amorphous C0.81Si0.12B0.07 (ρ = 1.640 g/cm³) by ML-r²SCAN+rVV10 (remark: a learned potential made the glass) -> formation energy per atom (E_form) 0.6 eV per atom
amorphous Fe63Nb11Si17Zr9 by ML-r2SCAN meta-GGA (remark: a learned potential made the glass) -> formation energy per atom (E_form) -0.1 eV per atom
amorphous P19Pt6W75 by ML-r2SCAN meta-GGA (remark: a learned potential made the glass) -> formation energy per atom (E_form) 0.2 eV per atom
amorphous Ti0.63B0.31Al0.06O1.815 by ML-r²SCAN+rVV10 (remark: a learned potential made the glass) -> formation energy per atom (E_form) -3.0 eV per atom
amorphous Co78Fe12Y10 by ML-r2SCAN meta-GGA (remark: a learned potential made the glass) -> formation energy per atom (E_form) 0.0 eV per atom
amorphous K41P30Mg29 oxide by ML-r²SCAN+rVV10 (remark: a learned potential made the glass) -> formation energy per atom (E_form) -2.6 eV per atom
amorphous Fe70Nb18B8Si4 by ML-r2SCAN meta-GGA (remark: a learned potential made the glass) -> formation energy per atom (E_form) 0.1 eV per atom
amorphous Al63Si20Ni17 oxynitride with 39% N by ML-r²SCAN+rVV10 (remark: a learned potential made the glass) -> formation energy per atom (E_form) -2.2 eV per atom
amorphous Al0.7Mg0.3OxNy (N/(N+O) = 0.39) by ML-r²SCAN+rVV10 (remark: a learned potential made the glass) -> formation energy per atom (E_form) -2.4 eV per atom
amorphous La0.94Al0.06O1.5 by ML-r²SCAN+rVV10 (remark: a learned potential made the glass) -> formation energy per atom (E_form) -3.6 eV per atom
amorphous Zn0.75Mg0.2Ge0.05O1.05 by ML-r²SCAN+rVV10 (remark: a learned potential made the glass) -> formation energy per atom (E_form) -1.8 eV per atom
amorphous As25Ge13S47Si15 by ML-r²SCAN+rVV10 (remark: a learned potential made the glass) -> formation energy per atom (E_form) -0.3 eV per atom